Predictions of a model fitted to DFT for possibly hypothetical materials

At the ML-r²SCAN+rVV10 level, a bilayer of CoNiTe4 (remark: this method failed a lab check) shows a work of separation of 0.713 J/m².
According to ML-r²SCAN+rVV10, bilayer Nb2Te6I (remark: this method failed a lab check) has a work of separation of 0.309 J/m².
At the ML-r²SCAN+rVV10 level, a bilayer of Lu2Te3 (remark: this method failed a lab check) shows a work of separation of 0.274 J/m².
According to ML-r²SCAN+rVV10, bilayer ZrTeS (remark: this method failed a lab check) has a work of separation of 0.283 J/m².